Rough figures, taken from calculations and perturbed at random.

The binding energy of the complex (> 0 is attractive) for neutral defects that approximate HSE assigns to a nearest-neighbor Mg_Cu–Mg_Cu pair in red copper oxide (Pn-3m) (remark: the host may rearrange around Mg_Cu–Mg_Cu(0)) is about 1.7 eV.
Note on a nearest-neighbor Fe_Ga–Zr_Ga pair in β-gallium sesquioxide (C2/m): binding energy of the complex (> 0 is attractive) for neutral defects with approximate HSE is about 0.99 eV.
For reference, the approximate HSE binding energy of the complex (> 0 is attractive) for neutral defects for Ca on Ga's site next to a vacancy of O in β-Ga2O3 (C2/m) is about 2.41 eV.
The approximate HSE data give the binding energy of the complex (> 0 is attractive) for neutral defects for a nearest-neighbor Si_Ga–H_i pair in CuAu-I ordered InGaAs2 (P-4m2, ordered mixed crystal) as 1.37 eV.
The binding energy of the complex (> 0 is attractive) for neutral defects for a nearest-neighbor In_Ga–Si_As pair in zinc-blende gallium monoarsenide (F-43m) (remark: In_Ga–Si_As(0) may not be converged), according to approximate HSE, is -0.3 eV.
If approximate HSE is used for a nearest-neighbor Al_Ti–Na_Sr pair in tetragonal strontium titanium trioxide (remark: sensitive to the host's soft mode; the perfect host can distort, which the reference lacks; the host may rearrange around Al_Ti–Na_Sr(0)), the resulting binding energy of the complex (> 0 is attractive) for neutral defects is 1.2 eV.
Method: approximate HSE; property: binding energy of the complex (> 0 is attractive) for neutral defects; structure: Be on Ga's site next to Sn on Ga's site in β-Ga2O3 (C2/m); value: 3.67 eV.
With the approximate HSE functional, the binding energy of the complex (> 0 is attractive) for neutral defects for a nearest-neighbor As_C–B_C pair in cubic diamond (carbon) works out to about 6.18 eV.
For a system consisting of N on O's site next to Sn on In's site in InGaZnO4 (P2/m, an ordered alloy), the approximate HSE binding energy of the complex (> 0 is attractive) for neutral defects is 1.6 eV.
Turning to a nearest-neighbor F_i–H_i pair in cubic calcium difluoride, the approximate HSE binding energy of the complex (> 0 is attractive) for neutral defects amounts to about 5.6 eV.
Approximate HSE | a nearest-neighbor P_Si–V_Si pair in quartz (silicon(IV) oxide) (P3_221) | binding energy of the complex (> 0 is attractive) for neutral defects | about 4.5 eV
Note on a nearest-neighbor Al_Mg–B_Mg pair in B1 magnesium monoxide (remark: Al_Mg–B_Mg can rearrange into a lower defect): binding energy of the complex (> 0 is attractive) for neutral defects with approximate HSE is 1.2 eV.
We consider a vacancy of Mo next to interstitial H in 2H-MoS2 (P63/mmc), for which the approximate HSE binding energy of the complex (> 0 is attractive) for neutral defects is 2.21 eV.
The approximate HSE data give the binding energy of the complex (> 0 is attractive) for neutral defects for Na on Mg's site next to a vacancy of O in MgO (Fm-3m) as about 4.5 eV.
Within the approximate HSE approximation, the binding energy of the complex (> 0 is attractive) for neutral defects for a nearest-neighbor V_Hf–V_O pair in hafnium zirconate (Pc, ordered mixed crystal) (remark: the host may rearrange around v_Hf–v_O(0); v_Hf(0) can rearrange into a lower defect; the host may rearrange around v_Hf(0); v_Hf can rearrange into a lower defect) takes the value 5.68 eV.
The entry for a nearest-neighbor Ga_Si–Cr_i pair in diamond cubic elemental silicon (Fd-3m) records the approximate HSE binding energy of the complex (> 0 is attractive) for neutral defects as about 1.9 eV.
For a nearest-neighbor Nb_Zr–H_i pair in monoclinic zirconium(IV) oxide, we find the approximate HSE binding energy of the complex (> 0 is attractive) for neutral defects to be about 1.31 eV.
Based on approximate HSE, the binding energy of the complex (> 0 is attractive) for neutral defects for a nearest-neighbor Sn_In–Zn_In pair in bixbyite diindium trioxide (Ia-3) is estimated at about 2.35 eV.
